Machine-learning estimates, not calculations

compound & space group & system & method & result \\
\hline
HfO2 & P21/c & mobile interstitial N with charge -3, monoclinic & surrogate HSE06 & migration barrier 2.06 eV \\
4H-SiC & - & P-on-Si substitution with Ag occupying one C site as its nearest neighbour & ML-HSE06 & association energy for Ag_C(-2) + P_Si(+1) → Ag_C–P_Si(-1) 2.06 eV \\